Surrogate-model predictions

- Ru(0001)/VSi-terminated V3Si(001) stack: ML-r2SCAN+rVV10 (remark: this method has passed no lab check, and failed one on pairs that react) ideal work of separation 5.77 J/m²
- tetragonal CuAu(001) deposited on cubic Co2MnSi(110): ML-r2SCAN+rVV10 ideal work of separation 3.43 J/m²
- B35 CoSn(20-21) deposited on hexagonal PbI2(0001): ML-r2SCAN+rVV10 (remark: this method failed a lab check: work of separation) ideal work of separation 0.28 J/m²
- CuPd(110)/RhSi(110) stack: ML-r2SCAN+rVV10 (remark: this method has passed no lab check, and failed one on pairs that react) ideal work of separation 3.38 J/m²
- P-3m1 Co2AlSi2(11-20) on Fm-3m Ni(111): ML-r2SCAN+rVV10 ideal work of separation 4.31 J/m²
- Cmcm ScSi(111) on Pm-3m MgAg(100): ML-r2SCAN+rVV10 ideal work of separation 1.94 J/m²
- Ir(001)/Zr-terminated CaZrO3(010) stack: ML-r2SCAN+rVV10 (remark: this method failed a lab check: a work of adhesion's change between two substrates) ideal work of separation 1.84 J/m²
- cubic Laves phase NdPt2(110) deposited on cubic AgBr(100): ML-r2SCAN+rVV10 (remark: this method failed a lab check: work of separation) ideal work of separation 1.52 J/m²
- orthorhombic Cu2GeTe3(101) deposited on rhombohedral RbDyO2(0001): ML-r2SCAN+rVV10 (remark: this method failed a lab check: work of separation) ideal work of separation 0.37 J/m²
- face-centered cubic Pd(100) deposited on cubic ThO2(111): ML-r2SCAN+rVV10 (remark: this method failed a lab check: work of separation) ideal work of separation 1.39 J/m²
- cubic TiN(100) deposited on trirutile ZnSb2O6(100): ML-r2SCAN+rVV10 (remark: this method failed a lab check: work of separation) ideal work of separation 2.64 J/m²
- rhombohedral KSmS2(0001) deposited on monoclinic ZnV2O6(201): ML-r2SCAN+rVV10 ideal work of separation 0.4 J/m²